None of the values below was calculated or measured; each is a machine-learned estimate of what the named method would yield. Some random noise has been added.

Our estimated r2SCAN estimate of the dopant segregation energy (best interface site relative to the semiconductor interior, negative if the interface is preferred) for the O_i defect in the interfacial region of Ni2Si/Ge(111) (remark: an idealized interface) is -0.8 eV.
The estimated r2SCAN value of the interface segregation energy for a single Se atom replacing Si at the junction of Lu and Si(001) (remark: an idealized interface) is -3.4 eV.
Within the estimated r2SCAN approximation, the minimum segregation energy (interface minus semiconductor interior, at the most favourable site) for In occupying one Ge site at the interface that Ge(111) forms with TiSi2 (remark: an idealized interface) takes the value about -0.57 eV.
Result for Be occupying one Si site where Nb3Ge (A15) meets SiGe(110) (remark: an idealized interface), estimated r2SCAN level, segregation energy (dopant energy at the best interface site minus that inside the semiconductor): about -1.3 eV.
Estimated r2SCAN predicts the best-site segregation energy (interface minus semiconductor interior) for interstitial Au at the La/Si(001) interface (remark: an idealized interface) to be -3.28 eV.
The estimated r2SCAN prediction for the bulk-to-interface segregation energy of the Zn_i defect at the interface between Hf5Ge3 (Mn5Si3 type) and Si(110) (remark: an idealized interface) is -2.5 eV.
When Mg occupying one Ge site at the plane of contact between Ti (hcp) and Ge(110) (remark: an idealized interface) is treated with estimated r2SCAN, the segregation energy (minimum dopant energy over interface sites minus its energy within the semiconductor) is -1.7 eV.
Estimated r2SCAN segregation energy for the C_Si substitutional defect at the buried interface of ScGa3-covered Si(110) (remark: an idealized interface): -1.0 eV.
Property: interfacial dopant segregation energy; system: substitutional C on the Si site at the plane of contact between Y5Sn3 (relaxed from COD 1527516) and Si(001) (remark: an idealized interface); estimated r2SCAN value: -1.8 eV.
For a single Zr interstitial at the junction of ErSb and Si(110) (remark: an idealized interface), estimated r2SCAN gives the bulk-to-interface segregation energy as about -2.08 eV.
With exchange and correlation described by estimated r2SCAN, the interfacial segregation energy (energy at the preferred interface site, taking the semiconductor interior as zero) for the Ca/Si(110) heterointerface hosting Zn substituting for Si (remark: an idealized interface) is about -1.6 eV.
For reference, the estimated r2SCAN interface segregation energy for Nb3Ga2 (relaxed from COD 1523839) on Si(110) with a single Pt interstitial at the interface (remark: an idealized interface) is -2.7 eV.
If you need the segregation energy (energy change on moving the dopant from inside the semiconductor to its most stable interface site) for an interface between Al and Si(111) containing the Fe_i defect (remark: an idealized interface), estimated r2SCAN gives -2.36 eV.
In estimated r2SCAN, the energy of segregation (dopant at the optimal interface site minus dopant in the semiconductor) associated with an interstitial vanadium atom at the Ge(001) face beneath a layer of Sb (arsenic type) (remark: an idealized interface) is -1.7 eV.
Entry for substitutional Ga on the Ge site sitting between the Zr2Si film and the Ge(111) surface (remark: an idealized interface): estimated r2SCAN dopant segregation energy (positive if the dopant prefers the semiconductor interior to every interface site) = -0.8 eV.
The table lists the estimated r2SCAN solute segregation energy (energy with the dopant at its preferred interface site less that with it in the semiconductor) for Sn occupying one Si site at the Si(001) face beneath a layer of Yb (remark: an idealized interface) as -1.1 eV.
